Surrogate-model predictions

zincblende AlAs, complex formed by a F substitutional on As and the Al vacancy | ML-HSE06 | binding energy of the complex (energy released on pairing) for F_As (q = 0) + V_Al (q = -1) -> (F_As-V_Al) (q = -1): 2.96 eV
zincblende GaAs, complex formed by a Hf substitutional on Ga and the Ga vacancy | estimated HSE06 | binding energy of the complex (energy released on pairing) for Hf_Ga (q = +1) + V_Ga (q = -1) -> (Hf_Ga-V_Ga) (q = 0): 0.56 eV
rutile GeO2 in P4_2/mnm, no. 136, complex formed by a B substitutional on Ge and a Zn substitutional on Ge | ML-predicted HSE06 | binding energy of the complex (energy released on pairing) for B_Ge (q = -1) + Zn_Ge (q = -2) -> (B_Ge-Zn_Ge) (q = -3): -0.47 eV
C in Fd-3m, no. 227, complex formed by substitutional Be and substitutional I | ML-predicted HSE06 | binding energy of the complex (energy released on pairing) for p-type limit, E_F = E_v: 4.06 eV
4H-SiC in P63mc, As on C's site next to F on C's site | ML-estimated HSE06 | binding energy of the complex (energy released on pairing) for As_C (q = +1) + F_C (q = +3) -> (As_C-F_C) (q = +4): -1.06 eV
cubic Sc2O3 in Ia-3, no. 206, complex formed by a Na substitutional on Sc and the O vacancy | ML-estimated HSE06 | binding energy of the complex (energy released on pairing) for E_F = E_v + E_g/2: 1.64 eV
wurtzite GaN, complex formed by a Te substitutional on N and interstitial F | ML-HSE06 | binding energy of the complex (energy released on pairing) for Te_N (q = +1) + F_i (q = 0) -> (Te_N-F_i) (q = +1): 1.02 eV
zincblende InP in F-43m, no. 216, complex formed by a B substitutional on In and a Si substitutional on In | ML-HSE06 | binding energy of the complex (energy released on pairing) for neutral pair from neutral constituents: -0.09 eV
rhombohedral LaAlO3 in R-3c, W on Al's site next to a vacancy of O | surrogate HSE06 | binding energy of the complex (energy released on pairing) for n-type limit, E_F = E_c: 1.32 eV
InGaZnO4 in P2/m, no. 10, complex formed by a P substitutional on In and a Sn substitutional on Ga, ordered arrangement of the alloy atoms | surrogate HSE06 | binding energy of the complex (energy released on pairing) for P_In (q = +2) + Sn_Ga (q = +1) -> (P_In-Sn_Ga) (q = +3): -0.47 eV
diamond-cubic Ge in Fd-3m, Bi on Ge's site next to Cr on Ge's site | surrogate HSE06 | binding energy of the complex (energy released on pairing) for Bi_Ge (q = +1) + Cr_Ge (q = 0) -> (Bi_Ge-Cr_Ge) (q = +1): 0.28 eV
hexagonal BN, complex formed by a Cl substitutional on N and an O substitutional on N | ML-estimated HSE06 | binding energy of the complex (energy released on pairing) for Cl_N (q = -1) + O_N (q = 0) -> (Cl_N-O_N) (q = -1): 1.85 eV
monoclinic HfO2 in P21/c, As on O's site next to a vacancy of O | ML-HSE06 | binding energy of the complex (energy released on pairing) for Fermi level at the host's own trapped hole's level: -2.85 eV
CuAu-I ordered InGaAs2 in P-4m2, Se on As's site next to Sn on Ga's site, an ordered alloy | surrogate HSE06 | binding energy of the complex (energy released on pairing) for neutral pair from neutral constituents: -0.18 eV
beta-Ga2O3 in C2/m, Li on Ga's site next to Nb on Ga's site | ML-HSE06 | binding energy of the complex (energy released on pairing) for Li_Ga (q = -2) + Nb_Ga (q = +2) -> (Li_Ga-Nb_Ga) (q = 0): 2.11 eV
zincblende ZnSe, complex formed by interstitial C and interstitial Ni | ML-estimated HSE06 | binding energy of the complex (energy released on pairing) for neutral pair from neutral constituents: 0.71 eV
2H-MoS2 in P6_3/mmc, no. 194, complex formed by a Na substitutional on Mo and an Y substitutional on Mo | ML-estimated HSE06 | binding energy of the complex (energy released on pairing) for Na_Mo (q = -1) + Y_Mo (q = -1) -> (Na_Mo-Y_Mo) (q = -2): 0.65 eV
α-quartz SiO2, complex formed by an As substitutional on O and a N substitutional on O | ML-estimated HSE06 | binding energy of the complex (energy released on pairing) for As_O (q = +1) + N_O (q = 0) -> (As_O-N_O) (q = +1): 2.37 eV
cubic In2O3, complex formed by a Mg substitutional on In and a Sr substitutional on In | surrogate HSE06 | binding energy of the complex (energy released on pairing) for n-type limit, E_F = E_c: -0.34 eV
wurtzite ZnO in P63mc, Ti on Zn's site next to Zr on Zn's site | surrogate HSE06 | binding energy of the complex (energy released on pairing) for Ti_Zn (q = +1) + Zr_Zn (q = +2) -> (Ti_Zn-Zr_Zn) (q = +3): -0.84 eV
wurtzite AlN in P6_3mc, no. 186, complex formed by a Ca substitutional on Al and interstitial Cl | ML-estimated HSE06 | binding energy of the complex (energy released on pairing) for Ca_Al (q = 0) + Cl_i (q = +1) -> (Ca_Al-Cl_i) (q = +1): 0.74 eV
c-Si, complex formed by interstitial C and interstitial Cl | ML-HSE06 | binding energy of the complex (energy released on pairing) for p-type limit, E_F = E_v: 1.27 eV
fluorite CaF2, complex formed by a Mn substitutional on Ca and interstitial vanadium | ML-HSE06 | binding energy of the complex (energy released on pairing) for Mn_Ca (q = +1) + vanadium_i (q = +2) -> (Mn_Ca-vanadium_i) (q = +3): -0.51 eV
2H-WSe2, complex formed by a Nb substitutional on W and a Nb substitutional on W | ML-estimated HSE06 | binding energy of the complex (energy released on pairing) for neutral pair from neutral constituents: -0.16 eV